{"formula": "crystalline IrAlN₂/a-HfO₂ stack", "xc": "ML-r²SCAN", "remark": "a learned potential made the glass", "work per unit area to separate the interface without relaxation [J m⁻²]": 2.73}
{"formula": "Pt₃Re/a-Al₂O₃ stack, with 4.5 O/nm² at the interface", "xc": "ML-r²SCAN", "remark": "a learned potential made the glass", "work per unit area to separate the interface without relaxation [J m⁻²]": 1.96}
{"formula": "crystalline Ti3AlC4 on amorphous HfO2", "xc": "ML-r²SCAN", "remark": "a learned potential made the glass", "work per unit area to separate the interface without relaxation [J m⁻²]": 3.55}
{"formula": "FeMg/a-HfO₂ stack", "xc": "ML-r²SCAN", "remark": "a learned potential made the glass", "work per unit area to separate the interface without relaxation [J m⁻²]": 1.89}
{"formula": "InW/a-HfSiO₄ stack, with 2 O/nm² at the interface", "xc": "ML-r²SCAN", "remark": "a learned potential made the glass", "work per unit area to separate the interface without relaxation [J m⁻²]": 0.80}
{"formula": "largely disordered W₃La/a-Al₂O₃ stack, with 2 O/nm² at the interface", "xc": "ML-r²SCAN", "remark": "a learned potential made the glass", "work per unit area to separate the interface without relaxation [J m⁻²]": 3.12}
{"formula": "La₃Be/a-HfO₂ stack", "xc": "ML-r²SCAN", "remark": "a learned potential made the glass", "work per unit area to separate the interface without relaxation [J m⁻²]": 3.16}
{"formula": "CaTc/a-SiO₂ stack", "xc": "ML-r²SCAN", "remark": "a learned potential made the glass", "work per unit area to separate the interface without relaxation [J m⁻²]": 2.39}
{"formula": "Tl₃Bi/a-SiO₂ stack", "xc": "ML-r²SCAN", "remark": "a learned potential made the glass", "work per unit area to separate the interface without relaxation [J m⁻²]": 0.10}
{"formula": "Ti₃Ir/a-HfSiO₄ stack", "xc": "ML-r²SCAN", "remark": "a learned potential made the glass", "work per unit area to separate the interface without relaxation [J m⁻²]": 2.82}
{"formula": "Re₃Ti/a-SiO₂ stack", "xc": "ML-r²SCAN", "remark": "a learned potential made the glass", "work per unit area to separate the interface without relaxation [J m⁻²]": 2.28}
{"formula": "Pd₃Hf/a-HfSiO₄ stack, with 4.5 O/nm² at the interface", "xc": "ML-r²SCAN", "remark": "a learned potential made the glass", "work per unit area to separate the interface without relaxation [J m⁻²]": 2.41}
{"formula": "Co₃Os/a-ZrO₂ stack", "xc": "ML-r²SCAN", "remark": "a learned potential made the glass", "work per unit area to separate the interface without relaxation [J m⁻²]": 2.16}
{"formula": "Ti₃Sb/a-SiO₂ stack", "xc": "ML-r²SCAN", "remark": "a learned potential made the glass", "work per unit area to separate the interface without relaxation [J m⁻²]": 0.82}
{"formula": "Ir₃Ag/a-ZrO₂ stack", "xc": "ML-r²SCAN", "remark": "a learned potential made the glass", "work per unit area to separate the interface without relaxation [J m⁻²]": 1.18}
{"formula": "largely disordered LaMo/a-HfO₂ stack, with 4.5 O/nm² at the interface", "xc": "ML-r²SCAN", "remark": "a learned potential made the glass", "work per unit area to separate the interface without relaxation [J m⁻²]": 3.41}
{"formula": "Sr on amorphous HfSiO4 with 7 O/nm² between them", "xc": "ML-r²SCAN", "remark": "a learned potential made the glass", "work per unit area to separate the interface without relaxation [J m⁻²]": 2.55}
{"formula": "Cu on amorphous HfSiO4 with 2 O/nm² between them", "xc": "ML-r²SCAN", "remark": "a learned potential made the glass", "work per unit area to separate the interface without relaxation [J m⁻²]": 1.25}
{"formula": "largely disordered Hf₃Pt/a-SiO₂ stack", "xc": "ML-r²SCAN", "remark": "a learned potential made the glass", "work per unit area to separate the interface without relaxation [J m⁻²]": 3.41}
{"formula": "crystalline NbZrN2 on amorphous ZrO2 with 2 O/nm² between them", "xc": "ML-r²SCAN", "remark": "a learned potential made the glass", "work per unit area to separate the interface without relaxation [J m⁻²]": 4.35}
{"formula": "Fe3Si on amorphous Al2O3", "xc": "ML-r²SCAN", "remark": "a learned potential made the glass", "work per unit area to separate the interface without relaxation [J m⁻²]": 1.40}
{"formula": "Mn₃Al/a-HfO₂ stack", "xc": "ML-r²SCAN", "remark": "a learned potential made the glass", "work per unit area to separate the interface without relaxation [J m⁻²]": 2.27}
{"formula": "largely disordered Zr3Ni on amorphous ZrO2 with 7 O/nm² between them", "xc": "ML-r²SCAN", "remark": "a learned potential made the glass", "work per unit area to separate the interface without relaxation [J m⁻²]": 3.64}
{"formula": "Ru₃In/a-Al₂O₃ stack", "xc": "ML-r²SCAN", "remark": "a learned potential made the glass", "work per unit area to separate the interface without relaxation [J m⁻²]": 0.79}
{"formula": "largely disordered CdSc/a-HfO₂ stack", "xc": "ML-r²SCAN", "remark": "a learned potential made the glass", "work per unit area to separate the interface without relaxation [J m⁻²]": 3.56}
{"formula": "crystalline HfSc/a-SiO₂ stack", "xc": "ML-r²SCAN", "remark": "a learned potential made the glass", "work per unit area to separate the interface without relaxation [J m⁻²]": 3.83}
{"formula": "crystalline TlNbC₂/a-HfO₂ stack, with 7 O/nm² at the interface", "xc": "ML-r²SCAN", "remark": "a learned potential made the glass", "work per unit area to separate the interface without relaxation [J m⁻²]": 2.60}
{"formula": "CoRu/a-ZrO₂ stack", "xc": "ML-r²SCAN", "remark": "a learned potential made the glass", "work per unit area to separate the interface without relaxation [J m⁻²]": 2.08}
{"formula": "crystalline V₃ZrC₄/a-Al₂O₃ stack", "xc": "ML-r²SCAN", "remark": "a learned potential made the glass", "work per unit area to separate the interface without relaxation [J m⁻²]": 1.12}
{"formula": "Zr3Pt on amorphous ZrO2 with 2 O/nm² between them", "xc": "ML-r²SCAN", "remark": "a learned potential made the glass", "work per unit area to separate the interface without relaxation [J m⁻²]": 4.20}
{"formula": "In3Cd on amorphous ZrO2", "xc": "ML-r²SCAN", "remark": "a learned potential made the glass", "work per unit area to separate the interface without relaxation [J m⁻²]": 0.46}
{"formula": "crystalline NbW/a-HfO₂ stack, with 7 O/nm² at the interface", "xc": "ML-r²SCAN", "remark": "a learned potential made the glass", "work per unit area to separate the interface without relaxation [J m⁻²]": 3.00}